Machine-learned estimates follow: all values approximate what the named method would give, and none is a calculation or measurement. Some random noise has been added.

Applied to an interface between TaRu and Si(111) containing As occupying one Si site (remark: an idealized interface), ML-predicted r2SCAN gives the interface segregation energy (referenced to the dopant inside the semiconductor, negative if the best interface site attracts it) as -0.6 eV.
With ML-predicted r2SCAN, the segregation energy (best interface site versus semiconductor bulk, negative values favour pile-up) for one Be atom in place of a host Si atom sitting between the TaGe2 film and the Si(110) surface (remark: an idealized interface) is -1.8 eV.
The ML-predicted r2SCAN result for the segregation energy (energy change on moving the dopant from inside the semiconductor to its most stable interface site) of one Bi atom in place of a host Si atom sitting between the RhGa film and the Si(001) surface (remark: an idealized interface) is about -1.5 eV.
Estimated dopant segregation energy (positive if the dopant prefers the semiconductor interior to every interface site) for Al occupying one Si site where Be5Au meets Si(001) (remark: an idealized interface) (ML-predicted r2SCAN): -1.4 eV.
According to ML-predicted r2SCAN, the segregation energy (final minus initial energy as the dopant leaves the semiconductor interior for the best interface site) for a substitutional Mg atom placed at the amorphous Y0.6B0.4O1.5-on-Si(001) interface (remark: an idealized interface; a learned potential made the glass) equals -1.36 eV.
Note that the ML-predicted r2SCAN best-site segregation energy (interface minus semiconductor interior) for NbGe2 on SiGe(110) with a substitutional Sb atom at the interface (remark: an idealized interface) is about -1.5 eV.
Estimated segregation energy (negative when the best interface site is more stable than a site inside the semiconductor) for C on the Si sublattice at the Si(110) face beneath a layer of Na (remark: an idealized interface) (ML-predicted r2SCAN): -0.4 eV.
Note that the ML-predicted r2SCAN segregation energy (negative when the best interface site is more stable than a site inside the semiconductor) for interstitial Al at the junction of HfGe and Si(111) (remark: an idealized interface) is -2.10 eV.
Result for a single Pt interstitial at the boundary between SiGe(001) and a film of Sr5Ge3 (remark: an idealized interface), ML-predicted r2SCAN level, best-site segregation energy (interface minus semiconductor interior): -2.2 eV.
As for the C-on-Si substitution at the buried interface of Ni3Sn4 (relaxed from COD 2106093)-covered Si(111) (remark: an idealized interface), the bulk-to-interface segregation energy with ML-predicted r2SCAN comes out at -0.43 eV.
If you need the best-site segregation energy for the Co_i defect at the PtZn/Si(001) interface (remark: an idealized interface), ML-predicted r2SCAN gives -1.75 eV.
